Calculated results with some random noise added

| crystal | case | functional | remark | result |
|---|---|---|---|---|
| monoclinic HfO2 | Ti_Hf-F_i pair | approximate HSE06 | Ti_Hf–F_i can rearrange into a lower defect; F_i can rearrange into a lower defect | fixed-charge binding energy for Ti_Hf(0) + F_i(-1) → Ti_Hf–F_i(-1) 0.6 eV |
| alpha-Al2O3 | Zr_Al-Zr_Al pair | approximate HSE06 | - | binding energy with pair and constituents neutral 1.72 eV |